Surrogate-model predictions

[ML-estimated DFT-HSE06] monoclinic HfO₂ (P2₁/c, no. 14), Nᵢ–Fᵢ center: pair binding energy (energy cost of separating the pair) for (Fᵢ–Nᵢ)²⁺ from Fᵢ⁰ + Nᵢ²⁺ = 1.42 eV
[estimated DFT-HSE06] beta-SiC, S_Si–Ge_Si center: pair binding energy (energy cost of separating the pair) for (Ge_Si–S_Si)⁺ from Ge_Si⁰ + S_Si⁺ = -0.02 eV
[surrogate DFT-HSE06] β-Ga₂O₃, N_O–Lu_Ga center (remark: shallow levels aren't counted): transition level ε(2+/4+) measured from the VBM = 0.76 eV
[ML-estimated DFT-HSE06] GaN, Oᵢ–Se_N center: pair binding energy (energy cost of separating the pair) for (Se_N–Oᵢ)⁻ from Se_N⁺ + Oᵢ²⁻ = 1.18 eV
[ML-DFT-HSE06] monoclinic ZrO₂ (P2₁/c, no. 14), W_Zr–Ba_Zr center: pair binding energy (energy cost of separating the pair) for (Ba_Zr–W_Zr)³⁺ from Ba_Zr⁺ + W_Zr²⁺ = -0.17 eV
[estimated DFT-HSE06] θ-Al₂O₃, Hᵢ–La_Al center (remark: shallow levels aren't counted): transition level ε(−/+) measured from the VBM = 4.4 eV